Estimates for ideal, clean interfaces

ML-estimated r²SCAN+rVV10 gives a Cu3TaS4(110) [P-43m]/CaTiO3(100) [Pnma] stack an ideal work of separation of 0.89 J m-2.

ML-estimated r²SCAN+rVV10 gives a Zr3Te(100) [I-4]/LaMg(100) [Pm-3m] stack an ideal work of separation of 2.25 J m-2.

ML-estimated r²SCAN+rVV10 gives V(110) on Mg-ended KMgF3(001) (cubic perovskite structure) (remark: this method failed a lab check: a work of adhesion's change between two substrates) an ideal work of separation of 0.62 J m-2.

ML-estimated r²SCAN+rVV10 gives a NbSb2(001) [C2/m]/W(100) [Pm-3n] stack an ideal work of separation of 4.25 J m-2.

ML-estimated r²SCAN+rVV10 predicts that In(101) on top of N-ended δ-MoN-type MoN(11−20) (remark: this method has passed no lab check, and failed one on pairs that react) has an ideal work of separation of 0.9 J m-2.

ML-estimated r²SCAN+rVV10 gives a Mo2N(101) [I41/amd]/SrBi2O4(100) [C2/m] stack (remark: this method failed a lab check: work of separation) an ideal work of separation of 1.2 J m-2.

ML-estimated r²SCAN+rVV10 predicts that CuZn(110) on top of FeSi-type CoSi(001) (remark: this method has passed no lab check, and failed one on pairs that react) has an ideal work of separation of 2.99 J m-2.

ML-estimated r²SCAN+rVV10 predicts that an IrGe(001) [Pnma]/Pd7Se2(001) [P21/c] stack has an ideal work of separation of 2.84 J m-2.

ML-estimated r²SCAN+rVV10 gives I4/mmm ZrAl3(101) on Fm-3m Au(110) an ideal work of separation of 3.44 J m-2.

ML-estimated r²SCAN+rVV10 gives a TiTc(100) [Pm-3m]/PdHg(101) [P4/mmm] stack an ideal work of separation of 2.89 J m-2.

ML-estimated r²SCAN+rVV10 gives a TiSe2(0001) [P-3m1]/Ba3Nb2O8(0001) [R-3m] stack (remark: this method failed a lab check: work of separation) an ideal work of separation of 0.35 J m-2.

ML-estimated r²SCAN+rVV10 gives a MgAg(111) [Pm-3m]/WSi2(110) [I4/mmm] stack an ideal work of separation of 2.5 J m-2.

ML-estimated r²SCAN+rVV10 gives a Ba2BiSbO6(10-14) [R-3]/KI(110) [Fm-3m] stack an ideal work of separation of 0.36 J m-2.

ML-estimated r²SCAN+rVV10 predicts that a TiRe(110) [Pm-3m]/Pm(0001) [P63/mmc] stack has an ideal work of separation of 3.22 J m-2.

ML-estimated r²SCAN+rVV10 gives Bi(0001) on MgCO3(10−14) (calcite structure) (remark: this method failed a lab check: a work of adhesion's change between two substrates) an ideal work of separation of 0.26 J m-2.

ML-estimated r²SCAN+rVV10 predicts that a Ra(110) [Im-3m]/Ca2Nb2O7(110) [Fd-3m] stack (remark: this method failed a lab check: work of separation) has an ideal work of separation of 1.07 J m-2.